crystal; theory; remark; formation energy [eV/atom]
amorphous scandium phosphorus lanthanum oxide (P/(Sc+P+La) = 0.06, La/(Sc+P+La) = 0.05); ML-r2SCAN+rVV10; a learned potential made the glass; -3.71
a-Si-Y-Bi-O-N (cation ratio Si:Y:Bi = 83:13:4, N/(N+O) = 0.5); ML-r2SCAN+rVV10; a learned potential made the glass; -2.03